# Output of a DFT surrogate for known or invented materials

Compound, Symmetry, Theory, ΔHf [eV per atom]
KPb15Sn16, "Im-3m, cubic", ML-r²SCAN+rVV10, 0.04